{"compound": "Li5HfP3", "space_group": "P21/c", "method": "ML-HSE", "estimated band gap [eV]": 1.49}
{"compound": "orthorhombic intermetallic NaBaCa", "space_group": "Imma", "method": "ML-HSE", "estimated band gap [eV]": 0.00}
{"compound": "orthorhombic C4O4Te", "space_group": "P2_12_12_1", "method": "ML-HSE06 with spin-orbit coupling", "estimated band gap [eV]": 2.62}
{"compound": "orthorhombic Ba4MgMn7P4Sb4", "space_group": "Cmcm", "method": "ML-HSE", "estimated band gap [eV]": 0.39}
{"compound": "rhombohedral Au2Cu2PdSnSr2", "space_group": "R3m", "method": "ML-HSE", "estimated band gap [eV]": 0.00}
{"compound": "La6Ge3B2Br12", "space_group": "R-3m", "method": "ML-GW (G0W0@r2SCAN)", "estimated band gap [eV]": 1.63}
{"compound": "orthorhombic copper cobalt oxide CuCo2O4", "space_group": "Imma", "method": "ML-HSE", "estimated band gap [eV]": 2.28}
{"compound": "orthorhombic zinc zirconium oxide ZnZrO3", "space_group": "Pnma", "method": "ML-HSE", "estimated band gap [eV]": 4.97}
{"compound": "triclinic Mg2O12Sr4TeW", "space_group": "P-1", "method": "ML-HSE", "estimated band gap [eV]": 4.52}
{"compound": "monoclinic gadolinium zirconium vanadium oxide GdZrV3O11", "space_group": "C2", "method": "ML-G0W0 with spin-orbit coupling", "estimated band gap [eV]": 4.94}
{"compound": "monoclinic C4Ga4Ge3Si4", "space_group": "Cm", "method": "ML-GW (G0W0@r2SCAN)", "estimated band gap [eV]": 1.37}
{"compound": "monoclinic C10H10GeCl2N2", "space_group": "P2_1/c", "method": "ML-HSE", "estimated band gap [eV]": 3.28}
{"compound": "orthorhombic intermetallic Cu3FeRh4", "space_group": "Pmmm", "method": "ML-HSE", "estimated band gap [eV]": 0.00}
{"compound": "orthorhombic Co12HfMgN4Sr", "space_group": "Pmn2_1", "method": "ML-HSE", "estimated band gap [eV]": 0.00}
{"compound": "BaMnPtF7", "space_group": "C2/c", "method": "ML-HSE", "estimated band gap [eV]": 2.96}
{"compound": "orthorhombic cadmium magnesium oxide Cd2MgO3", "space_group": "Cmc2_1", "method": "ML-HSE", "estimated band gap [eV]": 2.16}